Rough figures, taken from calculations and perturbed at random

crystal & space group & case & theory & remark & result \\
\hline
YF3 & Pnma & Co migration by the interstitial mechanism, orthorhombic, charge 0, unpaired electrons: 1 & approximate r²SCAN & - & migration barrier (along [0 1 0]) 0.57 eV \\
InGaZnO4 & P2/m & Fe migration by the interstitial mechanism, ordered crystalline, charge +2, unpaired electrons: 4 & approximate r²SCAN & - & migration barrier (along [0 1 0]) 0.49 eV \\
Ir & Fm-3m & Ti migration by the vacancy mechanism, fcc, on Ir's site, paired with a vacancy of Ir & approximate r²SCAN & - & migration barrier (in all three dimensions) 2.88 eV \\
orthorhombic disilicon dinitride oxide & - & interstitial C diffusion, 2- charge state & approximate r²SCAN & - & migration barrier (along [0 0 1]) 2.18 eV \\
rock-salt titanium nitride & - & diffusion of the Nb$_{Ti}$-V$_{Ti}$ complex & approximate r²SCAN & - & migration barrier (in all three dimensions) 4.76 eV \\
rutile tin dioxide & - & interstitial Ge diffusion, 4+ charge state & approximate HSE06 & - & migration barrier (along [0 0 1]) 0.06 eV \\
tetragonal tin monoxide & - & interstitial W diffusion, 3+ charge state, unpaired electrons: 1 & approximate r²SCAN & r2SCAN's barrier changed by +0.41 eV from the smaller supercell to the larger, so it may not be converged in the cell's size & migration barrier (within the (0 0 1) plane) 2.35 eV \\
ordered zinc-blende InGaAs$_2$ & - & interstitial Cu diffusion, 1+ charge state & approximate HSE06 & The lowest form's or the saddle's largest moves, in the smaller cell and then in HSE06, add up to over 0.8 Å, so HSE06's value is less sure & migration barrier (within the (0 0 1) plane) 0.35 eV \\
zinc-blende boron nitride & - & interstitial La diffusion, 3+ charge state & approximate HSE06 & In r2SCAN a form with the displaced host atom further from the guest, or the host further rearranged, lies up to 1.0 eV below the lowest compact form & migration barrier (in all three dimensions) 3.9 eV \\
rock-salt titanium carbide & - & interstitial F diffusion & approximate r²SCAN & - & migration barrier (in all three dimensions) 4.53 eV \\
zinc-blende aluminum arsenide & - & diffusion of the Sn$_{Al}$-V$_{Al}$ complex, 2- charge state & approximate r²SCAN & - & migration barrier (in all three dimensions) 1.9 eV \\
LiTaO3 & R3c & Br migration by the interstitial mechanism, rhombohedral, charge +1 & approximate HSE06 & - & migration barrier (along [1 2 -1]) 1.47 eV \\